Throughout this document, values are a machine-learned model's estimates of what the named functional would produce, not calculations or measurements. Some random noise has been added.

Estimated DFT (r2SCAN) predicts the best-site segregation energy for Sn on the Ge sublattice at the boundary between Ge (110) and a film of W (remark: an idealized interface) to be -0.7 eV.
For reference, the estimated hybrid DFT (HSE06) binding energy E_b (neutral pair from neutral constituents, positive if bound) for the Scᵢ–Sb_O center in rutile tin dioxide is about -0.1 eV.
Density functional theory with estimated hybrid DFT (HSE06) puts the E_bind for neutral defects (isolated defects minus complex) for Ag in an interstitial position complexed with Li in an interstitial position in diamond-cubic Ge at 0.70 eV.
For the E_bind (energy released on pairing) for neutral defects for a vacancy of O next to As on O's site in hexagonal La2O3 (P-3m1), the estimated hybrid DFT (HSE06) value is about 3.1 eV.
Entry for interstitial Au next to interstitial Mn in 2H-MoS2 (P63/mmc): estimated hybrid DFT (HSE06) binding energy (positive if they attract) (between neutral defects) = about 1.0 eV.
Note on the Rh (001)/tetragonal zirconia-structured HfO$_2$ (001) interface after the addition of O at a dose of 7.9e14 cm^-2 (remark: not checked against measurements): relaxed separation energy per unit area with estimated DFT (r2SCAN) is 0.78 J/m².
In estimated r2SCAN+rVV10, the impurity-modified work of separation associated with the Sb (0001)/NaCl (001) interface after the addition of Cl at an areal density of 5.6 nm^-2 (remark: this method failed a lab check: a work of adhesion's change between two substrates) is 0.2 J/m².
With estimated DFT (r2SCAN), the segregation energy (energy change on moving the dopant from inside the semiconductor to its most stable interface site) for the Al-on-Si substitution where Sc$_2$Pt (relaxed from COD 2106085) meets Si (110) (remark: an idealized interface) is -1.1 eV.
For the Pt$_3$Sn (111)-on-CaF$_2$ (111) interface carrying Zr at a coverage of 1/3 ML (remark: not checked against measurements), the work of separation after relaxation at the estimated DFT (r2SCAN) level of theory is 0.9 J/m².
Estimated hybrid DFT (HSE06) predicts the pairing energy (neutral pair from neutral constituents, positive means attraction) for the Pt–Se complex (Pt_{Si}–Se_{O}) in hafnon (HfSiO4) to be 2.3 eV.
The estimated r2SCAN+rVV10 number for the impurity-modified work of separation of Sb (0001) on TaN-terminated Ta$_2$N ($\bar{1}$2$\bar{1}$1) with N at a coverage of 1.43 ML trapped beneath the film (remark: this method has passed no lab check, and failed one on pairs that react) is 0.47 J/m².
With the estimated DFT (r2SCAN) functional, the dopant segregation energy (best interface site relative to the semiconductor interior, negative if the interface is preferred) for the In-on-Si substitution at the boundary between Si (110) and a film of Pt (remark: an idealized interface) works out to -1.9 eV.
For the binding energy (positive if they attract) (between neutral defects) for a Li atom occupying a Ge lattice site next to a vanadium atom occupying a Ge lattice site in zinc blende Si0.5Ge0.5 (alloy in an ordered configuration), the estimated hybrid DFT (HSE06) value is 1.7 eV.
The estimated DFT (r2SCAN) prediction for the work of separation of the Au (001)/B-terminated NbB$_2$ (0001) junction incorporating O at a dose of 9.0e14 cm^-2 (remark: not checked against measurements) is 0.27 J/m².
Property: attachment energy (one extra neutral interstitial joining a neutral cluster, positive if bound); system: a single Zr interstitial bound to the Zn4V complex in diamond cubic Si (Fd-3m); estimated hybrid DFT (HSE06) value: 2.1 eV.
Within estimated DFT (r2SCAN), the interface segregation energy (lowest-energy interface site minus semiconductor bulk site) for substitutional N sitting between the Fe$_3$Si film and the Si (111) surface (remark: an idealized interface) comes to about -1.2 eV.
